Surrogate-model predictions

- 2H-MoS2 [P63/mmc], nearest-neighbour configuration of In on the Mo sublattice and the P-on-S substitution: surrogate HSE06 (remark: shallow levels aren't counted) -2/-3 level relative to the VBM 1 eV
- rock-salt MgO, nearest-neighbour pair of substitutional Ga on the O site and the Sn-on-Mg substitution: surrogate HSE06 (remark: shallow levels aren't counted) (+2/+1) level measured from the valence band maximum 2.44 eV
- bulk hexagonal BN, Ba_B-N_B pair: estimated HSE06 (remark: shallow levels aren't counted) +2/+1 thermodynamic level (from VBM) 0.54 eV
- diamond cubic Si [Fd-3m], nearest-neighbor pair of Pd substituting for Si and Be replacing a Si atom: ML-predicted HSE06 (remark: shallow levels aren't counted) transition level for 0/-1 relative to the VBM 0.77 eV